Approximate values from a learned model for materials that may not exist:

When Ta/Rh site exchange in Ta-Co-Ru-Rh compound TaCoRuRh [Pmmm] (charge: 0) is calculated with ML-r2SCAN, the energy to exchange two nearby atoms is 1.3 eV.
We ran ML-r2SCAN on Au and Sr on each other's sites in SrCa3Au [Pm-3m] (charge: 0) and found that its energy to exchange two nearby atoms is 1.9 eV.